compound	space group	method	plasma frequency [eV]
Mn6TaB2	Immm	ML-r2SCAN	1.83